Approximate values from a learned model for possibly hypothetical materials (not simulated directly).

We ran ML-r2SCAN+rVV10 on a 4H SiC(101̄0)/bcc Cs(110) stack, lattice match 2 (remark: this method failed a lab check) and found that its separation work is 1.11 J/m^2.

We ran ML-r2SCAN+rVV10 on a cubic PtSn₂(111)/rhombohedral MoS₂(0001) stack (remark: this method failed a lab check) and found that its separation work is 0.38 J/m^2.

We ran ML-r2SCAN+rVV10 on a triclinic Fe₃Al₂Si₃(001)/cubic GaAs(100) stack, lattice match 2 (remark: this method failed a lab check) and found that its separation work is 2.35 J/m^2.

When a cubic GaAs(100)/P-AuBr(001) stack, lattice match 2 is calculated with ML-r2SCAN+rVV10 (remark: this method failed a lab check), the separation work is 0.29 J/m^2.

We ran ML-r2SCAN+rVV10 on a hexagonal Mg(0001)/orthorhombic ZrSi(010) stack, lattice match 3 (remark: this method failed a lab check) and found that its separation work is 1.77 J/m^2.

When a tetragonal BaMoO₄(001)/orthorhombic antiperovskite Ba₃GeO(010) stack is calculated with ML-r2SCAN+rVV10 (remark: this method failed a lab check), the separation work is 0.75 J/m^2.

When a rhombohedral CuGaO₂(011̄2)/orthorhombic OsP₂(101) stack is calculated with ML-r2SCAN+rVV10 (remark: this method failed a lab check), the separation work is 1.58 J/m^2.

We ran ML-r2SCAN+rVV10 on a tetragonal BaSe₃(001)/antifluorite Rh₂P(111) stack (remark: this method failed a lab check) and found that its separation work is 1.38 J/m^2.